Machine-learning estimates, not calculations

With surrogate r²SCAN+rVV10, we obtain for orthorhombic HfSi (110) on top of cubic KCl (110) (remark: this method failed a lab check: work of separation) a W_sep of 0.6 J/m2.

With surrogate r²SCAN+rVV10, we obtain for tetragonal NbAs (001) on top of monoclinic Pt₆Si₅ (001) a W_sep of 4.1 J/m2.

With surrogate r²SCAN+rVV10, we obtain for P4132 Nb3Al2C(100) on I4/mmm MoSi2(001) a W_sep of 3.6 J/m2.

With surrogate r²SCAN+rVV10, we obtain for cubic CsAu (100) on top of cubic CdSe (100) a W_sep of 1.2 J/m2.

Calculations on P4/nmm CuMnAs(001) on P6/mmm LaCu2(0001) with surrogate r²SCAN+rVV10 yield a W_sep of 2.9 J/m2.

With surrogate r²SCAN+rVV10, we obtain for hexagonal V₂AlC (101̄0) on top of cubic Pd₁₆S₇ (110) a W_sep of 2.6 J/m2.

With surrogate r²SCAN+rVV10, we obtain for Cmcm SrSn(001) on Cmmm Nb5B6(010) a W_sep of 2.3 J/m2.

Calculations on monoclinic MoO₂ (010) on top of hexagonal K₃P (101̄0) with surrogate r²SCAN+rVV10 (remark: this method failed a lab check: work of separation) yield a W_sep of 1 J/m2.

With surrogate r²SCAN+rVV10, we obtain for Ru(0001) on Pb-ended PbTiO3(100) (tetragonal perovskite structure) (remark: this method failed a lab check: a work of adhesion's change between two substrates) a W_sep of 1.1 J/m2.

With surrogate r²SCAN+rVV10, we obtain for orthorhombic ZrGe₂ (001) on top of rhombohedral CaGa₂As₂ (101̄4) (remark: this method failed a lab check: work of separation) a W_sep of 1 J/m2.

With surrogate r²SCAN+rVV10, we obtain for cubic RbCaF₃ (110) on top of orthorhombic YF₃ (010) a W_sep of 1.1 J/m2.

With surrogate r²SCAN+rVV10, we obtain for trigonal Sm₂O₂Se (011̄1) on top of cubic ZnSe (110) a W_sep of 0.5 J/m2.